{"compound": "triclinic NaCoTiO4", "space_group": "P-1", "method": "ML-DFT (r2SCAN)", "incompressibility [GPa]": 99}
{"compound": "monoclinic Zn7Ni8CrO16", "space_group": "C2/m", "method": "ML-r²SCAN+U", "predicted E_gap [eV]": 0.20}
{"compound": "monoclinic LaAcO2(O2)", "space_group": "C2/m", "system": "(11-1) slab, from the bulk band edges", "method": "ML-DFT (r2SCAN)", "IP [eV]": 5.25}
{"compound": "InGaP (12.5% In)/In0.0625Al0.9375As0.125P0.875, coherently strained to (110)-oriented GaP", "method": "ML-HSE06+SOC", "remark": "this method failed a lab check", "band offset VBM(In0.125Ga0.875P) − VBM(In0.0625Al0.9375As0.125P0.875) [eV]": 0.44}
{"compound": "a-Sr0.7Si0.3O0.95N0.24/GaN", "method": "ML-r²SCAN with hybrid band edges", "remark": "a learned potential made the glass; this method failed a lab check", "conduction-band offset ΔE_c (Sr0.7Si0.3O0.95N0.24 relative to GaN) [eV]": 1.33}
{"compound": "monoclinic Sc2GeTe4", "space_group": "C2/m", "system": "Sb_Te center", "method": "ML-hybrid DFT (HSE06)", "remark": "further charges may be stable", "trap level E_t − E_v (+/0) [eV]": 0.01}
{"compound": "tetragonal Cs2Ra3La3U4Fe3O24", "space_group": "P4_1", "method": "ML-hybrid DFT (HSE06)", "predicted E_gap [eV]": 2.17}
{"compound": "Be2CdTe2S", "space_group": "I-4m2", "method": "ML-r²SCAN+rVV10", "ΔE_f [eV per atom]": -0.63}
{"compound": "Ca2SiO4", "space_group": "I-42d", "system": "Co on Ca's site, in the growth that favours it most", "method": "ML-r²SCAN with HSE06 band edges", "remark": "further charges may be stable", "defect formation enthalpy with the Fermi energy at midgap [eV]": 0.78}
{"compound": "InTaF3", "space_group": "P-1", "method": "ML-DFT (r2SCAN)", "predicted E_gap [eV]": 0.00}
{"compound": "GaAs/AlGaP (25% Al), coherently strained to (001)-oriented AlP", "method": "ML-HSE06+SOC", "remark": "this method failed a lab check", "band offset VBM(GaAs) − VBM(Al0.25Ga0.75P) [eV]": 0.85}
{"compound": "Yb3ZrC2", "space_group": "Fd-3m", "system": "(111) surface", "method": "ML-DFT (r2SCAN)", "surface formation energy [J m-2]": 1.08}
{"compound": "YSi2(10-11) (P6/mmm)/YTaO4(11-1) (P2/c) interface", "method": "ML-r²SCAN+rVV10", "remark": "this method failed a lab check", "W_sep [J m-2]": 0.87}
{"compound": "Mg(0001) on CaCO3(10−14) (calcite structure)", "method": "ML-r²SCAN+rVV10 with HSE06 band edges", "electron Schottky barrier [eV]": 2.40}
{"compound": "PtSb–H-terminated diamond(001) interface", "method": "ML-DFT (r2SCAN)", "interfacial energy σ [J m-2]": 0.84}
{"compound": "trigonal ordered Sr0.5Ca0.5S", "space_group": "P3", "method": "ML-r²SCAN, averaged at 300 K, over all directions", "average hole effective mass [mₑ]": 1.14}
{"compound": "orthorhombic Hf5Ti2N8", "space_group": "Cmmm", "system": "(131) slab", "method": "an ML model of the study of adsorption in HSE06 (starting from r²SCAN's structures)", "ΔE_ads(OH) at the HSE06 level [eV]": -1.59}
{"compound": "LiAgPa2S6", "space_group": "R3", "system": "Li on Pa's site, in the growth that favours it most", "method": "ML-r²SCAN with HSE06 band edges", "remark": "further charges may be stable", "defect formation enthalpy with the Fermi energy at midgap [eV]": 1.47}
{"compound": "orthorhombic KNaLi2(SO4)2", "space_group": "P2_12_12_1", "method": "ML-DFT (r2SCAN)", "electron effective mass m* [mₑ]": 0.58}
{"compound": "La2OTeF2", "space_group": "R-3m", "system": "(0001) surface, from the bulk band edges", "method": "ML-DFT (r2SCAN)", "IP [eV]": 3.93}
{"compound": "monoclinic Y2In2Al", "space_group": "C2/c", "method": "ML-DFT (r2SCAN)", "predicted E_gap [eV]": 0.00}
{"compound": "tetragonal NiPtO4", "space_group": "I4_1md", "method": "ML-r²SCAN+U", "intraband plasma frequency [eV]": 1.62}
{"compound": "V(110)/Ti-ended Ti5Si3(10−11) interface", "method": "ML-r²SCAN+rVV10", "remark": "this method failed a lab check", "W_sep [J m-2]": 4.19}
{"compound": "trigonal HfMn2C2", "space_group": "P-3m1", "system": "carbon–manganese anti-site defect pair, charge: 0", "method": "ML-DFT (r2SCAN)", "formation energy of a pair of neighbouring anti-site defects [eV]": 6.07}
{"compound": "orthorhombic BaY3Er3Se3O28", "space_group": "P2_12_12_1", "system": "(100) slab", "method": "ML-r²SCAN+rVV10", "remark": "4f levels left out", "IP [eV]": 6.76}
{"compound": "NiSi2(111)/monolayer HfSe2 contact", "method": "ML-r²SCAN+rVV10 with HSE06 band edges", "remark": "this method failed a lab check", "electron Schottky barrier [eV]": 0.28}
{"compound": "tetragonal YScZn2", "space_group": "P4/mmm", "method": "ML-DFT (r2SCAN)", "modulus of rigidity [GPa]": 42.8}
{"compound": "a-Ti0.6Ca0.4O1.6/4H-SiC", "method": "ML-r²SCAN with hybrid band edges", "remark": "a learned potential made the glass; this method failed a lab check", "conduction-band offset ΔE_c (Ti0.6Ca0.4O1.6 relative to 4H-SiC) [eV]": -0.27}
{"compound": "Y2Ge2O7", "space_group": "P21/c", "method": "ML-DFT (r2SCAN)", "ε_s": 10.1}
{"compound": "orthorhombic Ga3HgS5", "space_group": "Imm2", "method": "ML-r²SCAN and HSE06", "ε_s": 11.9}
{"compound": "orthorhombic ScGe2BiO7", "space_group": "Pbcm", "method": "ML-hybrid DFT (HSE06)", "high-frequency dielectric constant ε_∞": 3.95}
{"compound": "melt-quenched amorphous Si-Ta-O (cation ratio Si:Ta = 74:26)", "method": "ML-DFT (r2SCAN)", "remark": "a learned potential made the glass", "static dielectric constant": 6.00}